The numbers that follow are not calculations or measurements: all are machine-learned estimates of what the specified method would give. Some random noise has been added.

The surrogate r2SCAN interface segregation energy for an extra Co atom between lattice sites at the boundary between SiGe(001) and a film of WSi2 (remark: an idealized interface) is -2.4 eV.
Checked the surrogate r2SCAN bulk-to-interface transfer energy (dopant energy at the best interface site minus that in the semiconductor) for an interstitial W atom at the interface of Ge(111) with an overlayer of NiSi2 (fluorite type) (remark: an idealized interface) and got about -4.0 eV.
With the surrogate r2SCAN functional, the segregation energy (minimum dopant energy over interface sites minus its energy within the semiconductor) for S at an interstitial site at the interface between La and Ge(001) (remark: an idealized interface) works out to about -4.6 eV.
The surrogate r2SCAN prediction for the best-site segregation energy of one B atom in an interstitial position located at the Ge(111)/La5Si3 boundary (remark: an idealized interface) is -4.3 eV.
The segregation energy (negative when the best interface site is more stable than a site inside the semiconductor) obtained with surrogate r2SCAN for P substituting for Ge at the boundary between Ge(111) and a film of Cr (remark: an idealized interface) is about -1.6 eV.
If you need the minimum segregation energy (interface minus semiconductor interior, at the most favourable site) for an extra Ni atom between lattice sites at the interface of Si(111) with an overlayer of Ga (remark: an idealized interface), surrogate r2SCAN gives -1.5 eV.
The surrogate r2SCAN prediction for the segregation energy of the Sb-on-Ge substitution at the interface of Ge(001) with an overlayer of amorphous AlLaO3 (remark: an idealized interface; a learned potential made the glass) is about -0.39 eV.
Turning to one Cl atom in an interstitial position at an interface site in the Nb3Pt/Si(110) stack (remark: an idealized interface), the surrogate r2SCAN segregation energy (final minus initial energy as the dopant leaves the semiconductor interior for the best interface site) amounts to about -2.6 eV.
Result for an extra Al atom between lattice sites at the Si(111) face beneath a layer of Gd5Si3 (remark: an idealized interface), surrogate r2SCAN level, dopant segregation energy (best interface site relative to the semiconductor interior, negative if the interface is preferred): -2.8 eV.
Method: surrogate r2SCAN; property: segregation energy per dopant atom; structure: S on a host lattice site at the plane of contact between Os and Si(110) (remark: an idealized interface); value: about -1.5 eV.
The surrogate r2SCAN prediction for the interface segregation energy of Te on a host lattice site located at the Si3Ge(001)/amorphous Y2Zr2O7 boundary (remark: an idealized interface; a learned potential made the glass) is about -1.4 eV.
The interface segregation energy (lowest-energy interface site minus semiconductor bulk site) obtained with surrogate r2SCAN for one Sn atom in place of a host Si atom where TaB2 meets Si(001) (remark: an idealized interface) is 0.4 eV.
